HoCu₂Pd₂ (I4/mmm) by ML-r2SCAN+rVV10, from the Fermi surface -> mean plasma frequency 4.9 eV
Si₁₃Ge₈Se₇₉ glass by ML-HSE06 (remark: a learned potential made the glass) -> predicted gap without tail states 2.5 eV
SbMgSiTe₄ (Fmmm) by ML-r²SCAN -> static permittivity 28
Ca₁₂Fe₄GaAl₃Zr₈Hf₄S₄₈ (C2) by ML-r2SCAN+U -> bulk modulus 51 GPa
GaAs₀.₅₆₂₅P₀.₄₃₇₅/GaP heterojunction (substrate: GaP(110)) by ML-HSE06 + SOC (remark: this method failed a lab check) -> hole barrier from the first layer into the second 0.5 eV
MgIn₂Ag₂Te₅ (P4̄2c) by ML-r²SCAN -> energy of formation -0.5 eV per atom
zinc blende MgS, F_S defect by ML-HSE06 (remark: further charges may be stable) -> transition level above valence band (+1/0) 3.6 eV
Zr₄Ta₉Zn₄NiRu₁₂ (C222) by ML-r²SCAN -> plasma frequency 2.6 eV
C₇₇B₂₃ glass by ML-r²SCAN (remark: a learned potential made the glass; the modulus is about 15% above a fully relaxed glass's) -> Young's modulus 221 GPa
SrLaScSiO6 (F-43m) by ML-r²SCAN -> energy of formation -3.5 eV per atom
Pd(111) on HfO2(100) (polar orthorhombic hafnia structure) by ML-r2SCAN+rVV10 (remark: this method failed a lab check) -> work of separation 1.3 J/m²
Os(0001) on CaMoO4(001) (scheelite structure) by ML-r2SCAN+rVV10 with HSE06 band edges -> electron barrier 0.9 eV
Rb₆VI₈ (Fm3̄m) by ML-r2SCAN+U+rVV10 -> mean electron mass 2.2 electron masses
NbAs(001)/Sr₄As₂O(001) interface by ML-r2SCAN+rVV10 with HSE06 band edges (remark: this method failed a lab check) -> electron barrier 0.0 eV
Au(111) bonded to B-terminated AlB₂(0001) by ML-r2SCAN+rVV10 (remark: this method failed a lab check) -> work of separation 2.3 J/m²
Ca₂(O₂)Cl₂ (P3̄m1) by ML-r2SCAN+rVV10 -> hole mass 3.2 m_e
Mo(110) bonded to WO₃(001) by ML-r2SCAN+rVV10 with HSE06 band edges -> electron barrier 0.1 eV
Rh₄SnGe₃ (Pm), (001) facet by ML-r²SCAN -> work function 4.4 eV
Ba0.5Pb0.5Ti0.75Ge0.25O3/NaTa0.25Sb0.75O3 on SrZr0.75Sn0.25O3(001) by an ML model of a dielectric-dependent hybrid + SOC (remark: this method failed a lab check) -> electron barrier from the first layer into the second -0.4 eV
Ca₂Ti₇O₁₆ (R3̄), calcium vacancy migration, ion charge: 2, path: the easiest by ML-r2SCAN on a learned potential's paths -> migration barrier 1.2 eV
AgSc(SeO3)2 (R-3), (12-32) surface by ML-r2SCAN+rVV10 -> ionization potential 6.0 eV
Ba₂CaS₃ (Immm), (013) facet by ML-r2SCAN+rVV10 -> ionization potential 4.4 eV
BaPt₄OsGe (Cmmm), (021) facet by ML-r2SCAN+rVV10 -> work function 3.6 eV
Ag₄CdP₁₂ (Pbcn), Au_P defect by ML-HSE06 (remark: further charges may be stable) -> transition level above valence band (+1/0) 0.2 eV